# Predictions of a model fitted to DFT (not calculations)

Compound & Symmetry & Method & Remark & Result \\
\hline
O32 Sb15 Zr1 & Cm, no. 8 & ML-HSE06+D3 & - & estimated energy gap 1.9 eV \\
Bi3 Li4 Se4 & P-1, no. 2 & ML-r²SCAN & without LO-TO splitting & highest Γ-point phonon frequency 343 cm⁻¹ \\